compound	method	remark	estimated gap with tail states [eV]
amorphous Si43La31Ta16Al10 oxide	ML-r²SCAN	a learned potential made the glass	4.26
amorphous Sb55Al41Y4 oxide	ML-HSE	a learned potential made the glass	3.90